Estimated by a model fitted to DFT

GaAs(100) [F4̄3m]/SrCeN₂(101̄4) [R3̄m]
functional: ML-predicted r2SCAN+rVV10
work of separation: 1.26 J m-2

Fm-3m ScS(100) on Fm-3m Ca(110)
functional: ML-predicted r2SCAN+rVV10
work of separation: 0.76 J m-2

VH₂(111) [Fm3̄m]/Ba₄Ta₂O₉(0001) [P6₃/m]
functional: ML-predicted r2SCAN+rVV10
remark: this method failed a lab check: work of separation
work of separation: 0.35 J m-2

KMgF₃(100) [Pm3̄m]/CaSe(100) [Fm3̄m]
functional: ML-predicted r2SCAN+rVV10
work of separation: 0.49 J m-2

Ti₂O(0001) [P3̄m1]/AlSb(111)B [F4̄3m]
functional: ML-predicted r2SCAN+rVV10
remark: this method failed a lab check: work of separation
work of separation: 2.97 J m-2

Fm-3m Au(110) on P2/c ZnWO4(110)
functional: ML-predicted r2SCAN+rVV10
remark: this method failed a lab check: work of separation
work of separation: 0.81 J m-2

Ru₂Si(010) [Pnma]/Dy₂O₃(110) [Ia3̄]
functional: ML-predicted r2SCAN+rVV10
remark: this method failed a lab check: work of separation
work of separation: 1.6 J m-2

P42/n Nb3Si(110) on Pm-3m YAg(110)
functional: ML-predicted r2SCAN+rVV10
work of separation: 2.86 J m-2

I4/mcm Co2B(101) on C2/c NdNbO4(010)
functional: ML-predicted r2SCAN+rVV10
remark: this method failed a lab check: work of separation
work of separation: 1.27 J m-2

Nb₂Se₃(101̄) [P2₁/m]/ScNi₂(100) [Fd3̄m]
functional: ML-predicted r2SCAN+rVV10
work of separation: 1.88 J m-2

P42/mnm MoO2(100) on Im-3m Nb(110)
functional: ML-predicted r2SCAN+rVV10
work of separation: 3.42 J m-2

RuAl(110) [Pm3̄m]/LaOF(100) [P4/nmm]
functional: ML-predicted r2SCAN+rVV10
remark: this method failed a lab check: work of separation
work of separation: 1.25 J m-2